Surrogate-model predictions for materials that may not exist (not calculations).

ML-DFT-HSE06 run on K2Te [Fm-3m], Br on Te's site (remark: further charges may be stable) finished: transition level above valence band (+1/0) = 2.83 eV
ML-r2SCAN with HSE06 band edges run on CuAlSeS [I2₁2₁2₁, no. 24], Mg substitutional on Cu (Mg_Cu), in the growth that favours it most (remark: further charges may be stable) finished: formation energy with Fermi level in mid gap = 0.77 eV
ML-RPBE run on Zr₃N₂ (zirconium nitride) [R3̄c, no. 167], (112̄0) surface finished: adsorption energy of S by RPBE = -3.21 eV
ML-DFT-r2SCAN run on La₃V/Al₂O₃ interface (remark: a learned potential made the glass) finished: unrelaxed work of separation = 3.23 J/m²